Neural-network predictions (not calculations).

| crystal | symmetry | functional | resistivity times mean free path [×10⁻¹⁶ Ω m²] |
|---|---|---|---|
| YAu$_{8}$Co$_{4}$ | I4/mmm | ML-r2SCAN meta-GGA | 20 |
| MnNi3Au2 | Cmmm | ML-r2SCAN meta-GGA | 11 |
| Ni$_{2}$Pt$_{3}$Ag | P4/mmm | ML-r2SCAN meta-GGA | 8 |
| Li$_{2}$Mg$_{28}$ScAl | Pm-3m | ML-r2SCAN meta-GGA | 18 |
| Sc$_{6}$CSe$_{3}$ | P2$_{1}$/c | ML-r2SCAN meta-GGA | 36 |
| CaCo$_{2}$As$_{2}$ | I4/mmm | ML-r2SCAN meta-GGA | 16 |
| SrIrPdGaSn | P4/nmm | ML-r2SCAN meta-GGA | 15 |
| PtTiNb$_{3}$ | Cmcm | ML-r2SCAN meta-GGA | 13 |
| Ba$_{5}$Rh$_{2}$Au$_{5}$ | C2/m | ML-r2SCAN meta-GGA | 38 |
| CdTi4Bi8 | C2/m | ML-r2SCAN meta-GGA | 35 |
| TiSc$_{2}$N | R3m | ML-r2SCAN meta-GGA | 31 |
| Ba$_{2}$Ag$_{4}$In$_{3}$Ge | P-3 | ML-r2SCAN meta-GGA | 20 |
| Yb2BaZn4Sc3 | P-4m2 | ML-r2SCAN meta-GGA | 24 |
| Ca$_{7}$Ga$_{4}$Co$_{3}$Ag$_{7}$ | Pm-3m | ML-r2SCAN meta-GGA | 30 |
| MoNiB$_{3}$ | Cmcm | ML-r2SCAN meta-GGA | 13 |
| Lu$_{2}$Ir$_{3}$Al | P6$_{3}$/mmc | ML-r2SCAN meta-GGA | 19 |
| Sr3Ca3Cu10Ni2Au3 | P2/m | ML-r2SCAN meta-GGA | 19 |
| Ca$_{11}$Mg$_{4}$Ga$_{4}$Ag$_{27}$Pd$_{6}$ | Pmmn | ML-r2SCAN meta-GGA | 21 |
| HfPb$_{2}$ | P6$_{2}$22 | ML-r2SCAN meta-GGA | 17 |
| Ba$_{5}$AgAl$_{2}$ | I4/mcm | ML-r2SCAN meta-GGA | 47 |
| NaAg3Ir2O6 | C2/m | ML-r2SCAN meta-GGA | 139 |
| TiTaC$_{2}$ | P4/mmm | ML-r2SCAN meta-GGA | 9 |
| Sn$_{2}$IrCu$_{3}$Ga$_{4}$ | P-4m2 | ML-r2SCAN meta-GGA | 12 |
| SrCaSm2 | P4mm | ML-r2SCAN meta-GGA | 37 |